Estimates, from a fitted model

For each compound: ML-estimated refractive index; ML-estimated enthalpy of formation [eV atom⁻¹]; ML-estimated Debye temperature [K]
Ti₃Co₄O₁₂ = 2.59 -2.24 610
MgCl₂H₁₂S₅.₉O₀.₁ = 1.74 -0.48 230
La₄BaO₇ = 2.04 -3.61 350
NiSn₃Ca₆H₁₀ = 2.84 -0.53 390
La₂ClCO₃ = 1.95 -2.98 300
CaNa₃C₂O₆Cl = 1.53 -2.18 400
Cs₂Cr₃Cd₂O₁₂ = 1.91 -1.81 250
Rh₂PtLi₂S₂F₈ = 1.98 -1.83 290